Machine-learning estimates (not first-principles results):

We ran ML-r2SCAN+rVV10 on Ge2ScSb2 [I4/mmm, tetragonal] and found that its mean sound speed is 2.67 km/s.